Surrogate-model predictions

surrogate HSE06 gives a complex of a substitutional tellurium impurity at the carbon site and a substitutional aluminum impurity at the carbon site in 4H-silicon carbide (space group P6₃mc, hexagonal) a pairing energy for neutral defects (> 0 is attractive) of 1.67 eV.
ML-predicted HSE06 gives a complex of a substitutional selenium impurity at the oxygen site and a substitutional barium impurity at the hafnium site in monoclinic hafnia (space group P2₁/c, monoclinic) a pairing energy for (Ba_Hf-Se_O)[2+] formed from Ba_Hf[0] + Se_O[2+] (> 0 is attractive) of 3.12 eV.
ML-estimated HSE06 predicts that a complex of a carbon interstitial defect and a substitutional oxygen dopant in diamond cubic silicon has a pairing energy for (O_Si-Cᵢ)[0] formed from O_Si[0] + Cᵢ[0] (> 0 is attractive) of 3.1 eV.
ML-estimated HSE06 gives a complex of interstitial zirconium and a substitutional cadmium impurity at the zirconium site in monoclinic zirconium dioxide a pairing energy for E_F = E_v + E_g/2 (> 0 is attractive) of 2.67 eV.
surrogate HSE06 predicts that a complex of a substitutional zinc impurity at the aluminum site and a substitutional phosphorus impurity at the aluminum site in alpha-aluminum oxide has a pairing energy for n-type limit, E_F = E_c (> 0 is attractive) of -1 eV.
surrogate HSE06 gives a complex of a substitutional phosphorus impurity at the nitrogen site and a substitutional nickel impurity at the gallium site in hexagonal gallium(III) nitride a pairing energy for neutral defects (> 0 is attractive) of 0.8 eV.